Estimates, from a fitted model

ML-estimated band gap [eV]
BaCeAgSe3, 1.90
YCu3S0.3Se2.7, 1.06
Ca13Si6Sn8As22, 1.00
F-43m GaAs0.96Bi0.04, 1.12
Zn2CdP2, 1.07
Sn0.8Ge0.2Se, 0.90
Tl0.2Yb0.8MnO3, 1.38
K1.6Rb0.4PdCl4, 1.85